Estimated by a model fitted to DFT

With ML-predicted HSE06 hybrid DFT, we obtain for the S-Ca pair (S_As–Ca_Ga) in ZB gallium arsenide an association energy (energy released on pairing) for neutral pair from neutral constituents of 2.17 eV.
Calculations on the Li-Ta pair (Li_i–Ta_Al) in theta-alumina with ML-predicted HSE06 hybrid DFT yield an association energy (energy released on pairing) for Ta_Al^- + Li_i^+ → (Ta_Al–Li_i)^0 of 1.21 eV.
With surrogate HSE06 hybrid DFT, we obtain for the Li-H pair (Li_i–H_i) in alpha-gallium nitride an association energy (energy released on pairing) for H_i^+ + Li_i^+ → (H_i–Li_i)^2+ of -0.23 eV.
Calculations on the In-In pair (In_Sr–In_Sr) in antiferrodistortive strontium titanate with ML-HSE06 hybrid DFT yield an association energy (energy released on pairing) for Fermi energy at mid-gap of 0 eV.